These calculated values have been blurred a little, so none is exact

{"compound": "3C-SiC", "system": "N–vacancy complex (N_C–v_C)", "method": "approximate HSE06", "binding energy of the complex (N_C⁺ + v_C⁺ -> (N_C-v_C)²⁺, > 0 is attractive) [eV]": -0.37}
{"compound": "cubic In2O3", "system": "F–Zr complex (F_O–Zr_In)", "method": "approximate HSE06", "binding energy of the complex (Fermi level at the host's own trapped hole's level, > 0 is attractive) [eV]": -0.35}
{"compound": "wurtzite GaN", "space_group": "#186", "system": "In–Li complex (In_Ga–Li_Ga)", "method": "approximate HSE06", "(0/-) CTL above the VBM [eV]": 0.62}
{"compound": "wurtzite AlN", "system": "Y–Y complex (Y_Al–Y_Al)", "method": "approximate HSE06", "binding energy of the complex (Y_Al⁰ + Y_Al⁰ + e⁻ -> (Y_Al-Y_Al)⁻, > 0 is attractive) [eV]": 0.82}
{"compound": "o-HfO2", "space_group": "#29", "system": "vacancy–H complex (v_Hf–H_i)", "method": "approximate HSE06", "remark": "v_Hf can rearrange into a lower defect", "binding energy of the complex (v_Hf²⁻ + H_i⁺ -> (v_Hf-H_i)⁻, > 0 is attractive) [eV]": 1.79}
{"compound": "quartz (SiO2)", "space_group": "#154", "system": "Mg–H complex (Mg_Si–H_i)", "method": "approximate HSE06", "remark": "the host may rearrange around Mg_Si(0)", "binding energy of the complex (neutral defects, > 0 is attractive) [eV]": 5.47}
{"compound": "corundum (Al2O3)", "system": "N–vacancy complex (N_O–v_O)", "method": "approximate HSE06", "(2+/+) CTL above the VBM [eV]": 1.59}
{"compound": "monoclinic ZrO2", "space_group": "#14", "system": "Mg–Ti complex (Mg_Zr–Ti_Zr)", "method": "approximate HSE06", "remark": "the host may rearrange around Mg_Zr–Ti_Zr(+1); the host may rearrange around Mg_Zr(+1)", "binding energy of the complex (Mg_Zr⁺ + Ti_Zr⁰ -> (Mg_Zr-Ti_Zr)⁺, > 0 is attractive) [eV]": -0.1}
{"compound": "HfZrO4", "space_group": "#7", "system": "Sc–Si complex (Sc_Hf–Si_Hf), ordered mixed crystal", "method": "approximate HSE06", "remark": "some electrons of Sc_Hf–Si_Hf(-2) may be the host's own", "(-/2-) CTL below the CBM [eV]": 0.73}
{"compound": "cubic Y2O3", "space_group": "#206", "system": "F–Hf complex (F_O–Hf_Y)", "method": "approximate HSE06", "binding energy of the complex (F_O⁻ + Hf_Y⁺ -> (F_O-Hf_Y)⁰, > 0 is attractive) [eV]": 0.57}
{"compound": "zincblende GaP", "system": "O–Te complex (O_P–Te_P)", "method": "approximate HSE06", "remark": "the host may rearrange around O_P–Te_P(0)", "binding energy of the complex (neutral defects, > 0 is attractive) [eV]": 2.3}
{"compound": "hexagonal La2O3", "system": "Ge–Ge complex (Ge_La–Ge_La)", "method": "approximate HSE06", "remark": "the host may rearrange around Ge_La–Ge_La(+3)", "binding energy of the complex (Ge_La⁺ + Ge_La⁺ + h⁺ -> (Ge_La-Ge_La)³⁺, > 0 is attractive) [eV]": -0.28}
{"compound": "zincblende BN", "system": "Mg–O complex (Mg_B–O_N)", "method": "approximate HSE06", "binding energy of the complex (Mg_B⁻ + O_N⁺ -> (Mg_B-O_N)⁰, > 0 is attractive) [eV]": 2.08}
{"compound": "α-quartz GeO2", "space_group": "P3121", "system": "Y on Ge's site", "method": "approximate HSE06", "remark": "Y_Ge can rearrange into a lower defect; the host may rearrange around Y_Ge(+1)", "(+/0) CTL above the VBM [eV]": 1.06}
{"compound": "zircon-type HfSiO4", "space_group": "#141", "system": "Ti interstitial migration, q = +4", "method": "approximate r²SCAN", "remark": "r2SCAN's barrier changed by +0.55 eV from the smaller supercell to the larger, so it may not be converged in the cell's size", "migration barrier height along [0 0 1] [eV]": 1.5}
{"compound": "C", "space_group": "#227", "system": "O–O complex (O_C–O_C)", "method": "approximate HSE06", "binding energy of the complex (O_C⁻ + O_C⁻ -> (O_C-O_C)²⁻, > 0 is attractive) [eV]": 4.15}